## orthorhombic Ca5As2OS [Cmc21, No. 36]
ML-DFT-r2SCAN results
density of states effective mass of holes: 0.94 m₀

## rhombohedral AgCuF3 [R-3c, No. 167]
ML-r²SCAN+U results
Curie-Weiss temperature θCW: -67 K